Formula  Space group  Functional  High-frequency dielectric constant
monoclinic Ca2P2O9  C2/c, monoclinic  ML-r2SCAN and HSE06  2.40